ML estimates for known or invented materials:

| formula | space group | system | method | surface energy [J/m2] |
|---|---|---|---|---|
| tetragonal lithium lanthanum rhodium selenide (LiLa2Rh4Se3) | P-4m2 | (111) face | ML-r²SCAN | 0.9 |